Estimated by a model fitted to DFT

Crystal; Functional; Remark; Work of separation [J/m²]
Ba (110)/Si-terminated La2SiO5 (010) interface; ML-predicted r²SCAN+rVV10; this method failed a lab check: a work of adhesion's change between two substrates; 0.88
HfH2 (101)/In (101) stack; ML-predicted r²SCAN+rVV10; -; 1.93
Ta2Te3 (20-1)/Zn (0001) stack; ML-predicted r²SCAN+rVV10; -; 0.53
MgBr2 (0001)/CuScO2 (10-10) stack; ML-predicted r²SCAN+rVV10; -; 0.25
TaB2 (0001)/Be (0001) stack; ML-predicted r²SCAN+rVV10; -; 4.54
Zr (10-11)/YNiSb (110) stack; ML-predicted r²SCAN+rVV10; this method failed a lab check: work of separation; 2.72
Sn (101)/YOF (01-12) stack; ML-predicted r²SCAN+rVV10; this method failed a lab check: work of separation; 0.55
Ta5Si3 (211)/rhombohedral InSe (0001) stack; ML-predicted r²SCAN+rVV10; this method failed a lab check: work of separation; 1.11
Fm-3m Au(100) on Pm-3m SrTl(110); ML-predicted r²SCAN+rVV10; -; 2.3
F-43m CdS(110) on P4/nmm LaCuOS(102); ML-predicted r²SCAN+rVV10; -; 0.83
P63/mmc Ru(10-10) on Fm-3m LaTe(100); ML-predicted r²SCAN+rVV10; -; 2.61
Al (111)/YSi (001) stack; ML-predicted r²SCAN+rVV10; -; 1.71
Fm-3m Li2Se(111) on R-3 YI3(0001); ML-predicted r²SCAN+rVV10; -; 0.23
SmRh (111)/hexagonal La (0001) stack; ML-predicted r²SCAN+rVV10; -; 2.75
Fm-3m DyH2(110) on Im-3m Cr(111); ML-predicted r²SCAN+rVV10; -; 2.2
β-Co (100)/Sr (10-11) stack; ML-predicted r²SCAN+rVV10; -; 2.09
Fm-3m Co2MnSi(110) on Fm-3m KCl(110); ML-predicted r²SCAN+rVV10; this method failed a lab check: work of separation; 0.45
NiSi3P4 (102)/GaAsO4 (01-12) stack; ML-predicted r²SCAN+rVV10; -; 1.34
Fm-3m Ir(111) on P63/mmc PdTe(0001); ML-predicted r²SCAN+rVV10; -; 3.02
Fd-3m Si(111) on C2/c ZrMo2O8(20-1); ML-predicted r²SCAN+rVV10; -; 1.94
P6422 TaSi2(10-10) on Pnna BiNbO4(110); ML-predicted r²SCAN+rVV10; this method failed a lab check: work of separation; 2.45
Pm-3m ZrRu(111) on Cmcm ZrTe5(010); ML-predicted r²SCAN+rVV10; -; 2.51
Nb3Ge (111)/hexagonal MoS2 (0001) stack; ML-predicted r²SCAN+rVV10; this method failed a lab check: work of separation; 1.36
CoAl (110)/Tl (10-10) stack; ML-predicted r²SCAN+rVV10; -; 1.63
Pm-3m TiRu(110) on Pm-3m BaSnO3(110); ML-predicted r²SCAN+rVV10; this method failed a lab check: work of separation; 3.2
AuSn4 (110)/TiB2 (10-12) stack; ML-predicted r²SCAN+rVV10; -; 2.48
CuAl2 (110)/Ru (10-11) stack; ML-predicted r²SCAN+rVV10; -; 4.99
MnO2 (101)/MgMoO4 (110) stack; ML-predicted r²SCAN+rVV10; -; 1.06
cubic La (100)/BaZrO3 (100) stack; ML-predicted r²SCAN+rVV10; this method failed a lab check: work of separation; 1.96
Pm-3n Nb3Te(100) on P21/c Sr2B2O5(001); ML-predicted r²SCAN+rVV10; this method failed a lab check: work of separation; 1.43
Tb (0001)/AlN (10-10) stack; ML-predicted r²SCAN+rVV10; this method failed a lab check: work of separation; 2.53
Cu2CdSiTe4 (110)/RbYS2 (10-14) stack; ML-predicted r²SCAN+rVV10; -; 0.44